Estimates for ideal, clean interfaces

ML-estimated r²SCAN+rVV10 run on hexagonal Li3P(0001) with a tetragonal PdHg(110) overlayer (remark: this method failed a lab check: work of separation) finished: work of separation W_sep = 0.9 J/m²
ML-estimated r²SCAN+rVV10 run on Fd-3m LuIr2(100) on Pm-3m BaZrO3(100) (remark: this method failed a lab check: work of separation) finished: work of separation W_sep = 2 J/m²
ML-estimated r²SCAN+rVV10 run on orthorhombic Sr2GeSe4(010) with a cubic Yb(110) overlayer (remark: this method failed a lab check: work of separation) finished: work of separation W_sep = 2.1 J/m²
ML-estimated r²SCAN+rVV10 run on orthorhombic YSi(001) with a hexagonal NbAu2(10-10) overlayer finished: work of separation W_sep = 3.1 J/m²
ML-estimated r²SCAN+rVV10 run on monoclinic PbTi3O7(100) with an orthorhombic Ti6Ge5(010) overlayer (remark: this method failed a lab check: work of separation) finished: work of separation W_sep = 1.4 J/m²
ML-estimated r²SCAN+rVV10 run on cubic TaC(100) with a tetragonal Hf3Ge2(100) overlayer finished: work of separation W_sep = 2.9 J/m²
ML-estimated r²SCAN+rVV10 run on Ni(111) coating on TaN-terminated Ta2N(−12−11) (remark: this method has passed no lab check, and failed one on pairs that react) finished: work of separation W_sep = 4.4 J/m²
ML-estimated r²SCAN+rVV10 run on P42/mnm CrO2(101) on R-3m NaTmS2(10-14) (remark: this method failed a lab check: work of separation) finished: work of separation W_sep = 1.1 J/m²
ML-estimated r²SCAN+rVV10 run on orthorhombic Zr3AlN(010) with a cubic TaC(100) overlayer finished: work of separation W_sep = 3.5 J/m²
ML-estimated r²SCAN+rVV10 run on hexagonal CoSn(0001) with a hexagonal TaB2(0001) overlayer finished: work of separation W_sep = 5.3 J/m²
ML-estimated r²SCAN+rVV10 run on I4/mmm VNi3(001) on P42/mnm SnO2(101) (remark: this method failed a lab check: work of separation) finished: work of separation W_sep = 3.7 J/m²
ML-estimated r²SCAN+rVV10 run on rhombohedral CuAlO2(01-12) with a tetragonal PbClF(001) overlayer finished: work of separation W_sep = 0.5 J/m²
ML-estimated r²SCAN+rVV10 run on cubic LaSb(100) with a hexagonal CuS(0001) overlayer finished: work of separation W_sep = 1.3 J/m²
ML-estimated r²SCAN+rVV10 run on tetragonal Pb2ZrTiO6(100) [perovskite (110)] with a cubic GeTe(110) overlayer finished: work of separation W_sep = 0.8 J/m²
ML-estimated r²SCAN+rVV10 run on trigonal La2O3(0001) with a trigonal Zr5Te6(11-20) overlayer (remark: this method failed a lab check: work of separation) finished: work of separation W_sep = 1.6 J/m²
ML-estimated r²SCAN+rVV10 run on R-3m RbErO2(0001) on Fddd Ag2SO4(001) finished: work of separation W_sep = 0.5 J/m²
ML-estimated r²SCAN+rVV10 run on rhombohedral BaGeF6(01-12) with a cubic YZn(110) overlayer (remark: this method failed a lab check: work of separation) finished: work of separation W_sep = 1.3 J/m²
ML-estimated r²SCAN+rVV10 run on rhombohedral RbHoSe2(10-14) with a hexagonal Mo2GaC(10-10) overlayer (remark: this method failed a lab check: work of separation) finished: work of separation W_sep = 0.7 J/m²
ML-estimated r²SCAN+rVV10 run on cubic Ni(110) with a tetragonal Ta5Si3(110) overlayer finished: work of separation W_sep = 5.2 J/m²
ML-estimated r²SCAN+rVV10 run on C2/m CuAl(001) on P4/nmm AgLaOS(102) (remark: this method failed a lab check: work of separation) finished: work of separation W_sep = 1.8 J/m²
ML-estimated r²SCAN+rVV10 run on hexagonal TiSe(10-10) with a cubic ScSe(100) overlayer finished: work of separation W_sep = 0.4 J/m²
ML-estimated r²SCAN+rVV10 run on C2/m Sr2Ru3O10(10-1) on P4/nmm CaHI(001) (remark: this method failed a lab check: work of separation) finished: work of separation W_sep = 0.4 J/m²
ML-estimated r²SCAN+rVV10 run on cubic Li2Se(110) with an orthorhombic YSi(111) overlayer (remark: this method failed a lab check: work of separation) finished: work of separation W_sep = 0.7 J/m²
ML-estimated r²SCAN+rVV10 run on Pm-3m BaNbO3(100) on Fm-3m Ag(110) finished: work of separation W_sep = 1.3 J/m²
ML-estimated r²SCAN+rVV10 run on cubic HfIr3(100) with a hexagonal WC(10-10) overlayer finished: work of separation W_sep = 6.6 J/m²
ML-estimated r²SCAN+rVV10 run on Cr(110) coating on ZrSi(210) (remark: this method has passed no lab check, and failed one on pairs that react) finished: work of separation W_sep = 3.4 J/m²
ML-estimated r²SCAN+rVV10 run on cubic PrCd(100) with a tetragonal HfSiS(001) overlayer finished: work of separation W_sep = 1.5 J/m²
ML-estimated r²SCAN+rVV10 run on hexagonal TaS2(0001) with a cubic LaCd(111) overlayer finished: work of separation W_sep = 2.2 J/m²
ML-estimated r²SCAN+rVV10 run on Re(0001) coating on polar orthorhombic hafnia-type HfO2(100) (remark: this method failed a lab check: a work of adhesion's change between two substrates) finished: work of separation W_sep = 1.7 J/m²
ML-estimated r²SCAN+rVV10 run on cubic KCl(100) with a W(111) [Im-3m] overlayer (remark: this method failed a lab check: work of separation) finished: work of separation W_sep = 0.5 J/m²
ML-estimated r²SCAN+rVV10 run on tetragonal Mo3B2(201) with an orthorhombic V2B3(010) overlayer finished: work of separation W_sep = 4.7 J/m²
ML-estimated r²SCAN+rVV10 run on orthorhombic YCuS2(001) with a tetragonal TaO2(100) overlayer (remark: this method failed a lab check: work of separation) finished: work of separation W_sep = 0.5 J/m²